Estimates, from a fitted model

Table. ML-estimated formation enthalpy [eV/atom].
Sr2EuH6 (strontium europium hydride) | -0.63
ScI3 (scandium iodide) | -1.4
Be17Te2 (beryllium telluride) | -0.09
Be0.11Mg0.89O (beryllium magnesium oxide) | -3.1
As2F6 | -2.2
Co23Ge6 (cobalt germanide) | -0.12
PO2 | -2.2
InH3N2 | -0.12